Rough figures, taken from calculations and perturbed at random

According to approximate HSE06, Ba on Hf's site next to interstitial Cu in monoclinic HfO2 (P21/c) has a binding energy of the 0 complex of 1.06 eV. According to approximate HSE06, a fluorine atom occupying an oxygen site next to a hydrogen atom at an interstitial site in α-quartz SiO2 has a binding energy (positive if they attract) (F_O(+1) + H_i(-1) → F_O–H_i(0)) of 3.77 eV. At the approximate HSE06 level, an O interstitial beside a Hf atom occupying an Al site in alpha-Al2O3 shows a binding energy (attraction positive) for Hf_Al(+1) + O_i(+1) → Hf_Al–O_i(+2) of -0.22 eV. According to approximate HSE06, La on Zr's site next to La on Zr's site in monoclinic ZrO2 (remark: the host may rearrange around La_Zr–La_Zr(+2); the host may rearrange around La_Zr(+2)) has a Fermi-level-dependent binding energy at the host's own trapped hole's level of 0.57 eV. According to approximate HSE06, Ti in place of one Hf atom next to Y on the Hf site in HfZrO4 (Pc) (an ordered alloy) has a binding energy of the -2 complex of -0.27 eV. At the approximate HSE06 level, C on N's site next to a vacancy of Al in wurtzite AlN (P63mc) (remark: C_N–v_Al(+5) can rearrange into a lower defect; C_N–v_Al(+5) may not be converged; C_N–v_Al can rearrange into a lower defect; C_N(+4) may not be converged; v_Al can rearrange into a lower defect) shows a charge-conserving binding energy for C_N(+4) + v_Al(+1) → C_N–v_Al(+5) of 6.41 eV. At the approximate HSE06 level, Cl substituting for O with Be on the Ga sublattice as its nearest neighbour in β-Ga2O3 shows a binding energy (Fermi level at the host's own trapped hole's level) of 0.53 eV.